Learned estimates of DFT results for real and hypothetical materials (not first-principles results)

We ran ML-r2SCAN meta-GGA on ordered Ba₀.₅Ca₂.₅Pt (Immm) and found that its Fermi-level DOS including spin-orbit effects is 0.7 per eV per atom.

When ThO(CO₃) (thorium oxycarbonate) (Pmma) is calculated with ML-r²SCAN+rVV10, the mdh* is 3.9 mₑ.